Estimates for ideal, clean interfaces

Compound & Theory & Remark & Work of separation W$_{sep}$ [J/m2] \\
\hline
cubic BaMoO$_{3}$(111) on orthorhombic YSi(010) & ML-estimated r²SCAN+rVV10 & - & 1.6 \\
Mo₃Ga (100) [Pm3̄n] on barium hexafluorostannate (011̄2) [R3̄] & ML-estimated r²SCAN+rVV10 & this method failed a lab check: work of separation & 0.9 \\
cubic YbHg(111) on 1T-PtTe$_{2}$(0001) & ML-estimated r²SCAN+rVV10 & - & 1.4 \\
cubic Ir(110) on hexagonal Ti(10$\bar{1}$1) & ML-estimated r²SCAN+rVV10 & - & 6.8 \\
tetragonal TaRu(110) on cubic GaAs(110) & ML-estimated r²SCAN+rVV10 & this method failed a lab check: work of separation & 2.6 \\
cubic NaCl(100) on tetragonal Bi$_{2}$OS$_{2}$(001) & ML-estimated r²SCAN+rVV10 & - & 0.5 \\
orthorhombic ZrPtGe(100) on cubic LaPt$_{2}$(111) & ML-estimated r²SCAN+rVV10 & - & 3 \\
α-Co$_{2}$Si(101) on orthorhombic Ni$_{2}$Si(101) & ML-estimated r²SCAN+rVV10 & - & 5.6 \\
cubic SrMg(111) on orthorhombic OsP$_{2}$(001) & ML-estimated r²SCAN+rVV10 & this method failed a lab check: work of separation & 2.8 \\
tetragonal TiAlN$_{2}$(110) [rock salt (100)] on cubic GaSb(100) & ML-estimated r²SCAN+rVV10 & this method failed a lab check: work of separation & 1.4 \\
trigonal Se(10$\bar{1}$0) on rhombohedral RbLaSe$_{2}$(0001) & ML-estimated r²SCAN+rVV10 & - & 0.3 \\
rhombohedral IrF$_{3}$(10$\bar{1}$4) on tetragonal AlInP$_{2}$(100) [zincblende (110)] & ML-estimated r²SCAN+rVV10 & - & 2.9 \\